Learned estimates of DFT results for materials that may not exist (not first-principles results):

We ran ML-r2SCAN with HSE06's shift on non-crystalline silicon lanthanum oxynitride (Si0.77La0.23O1.565N0.213) (remark: a learned potential made the glass; this method failed a lab check) and found that its predicted Tauc optical gap is 5.71 eV.
When amorphous Al0.9Ba0.1O1.45 on Ge is calculated with ML-r2SCAN with hybrid band edges (remark: a learned potential made the glass; this method failed a lab check), the conduction band offset (CBO, Al0.9Ba0.1O1.45 relative to Ge) is 2.84 eV.
When K2Li6Si8S5O15 (space group I41, No. 80) is calculated with ML-r2SCAN, the static ε_r is 6.05.
When AuSn (10-11) on a PtGeSe (010) substrate is calculated with ML-r2SCAN+rVV10 (remark: this method failed a lab check), the separation work is 1.20 J m-2.
When a W5Si3/Si (001) Schottky contact is calculated with ML-r2SCAN, the interfacial energy is 1.54 J m-2.
We ran ML-HSE06 on a learned potential's paths on Ba vacancy hopping in BaW(PO4)2 (space group P-1, No. 2) (ion charge: 2, path: the easiest) and found that its activation energy for migration is 1.68 eV.
When Pb2Te3 (space group C2/c) (at 300 K) is calculated with ML-r2SCAN+rVV10, the phonon thermal conductivity of the isotopically pure crystal is 0.45 W/mK.
We ran ML-r2SCAN+rVV10 on monolayer Bi2Te3 on ZrSiS and found that its unrelaxed separation energy per unit area is 0.31 J m-2.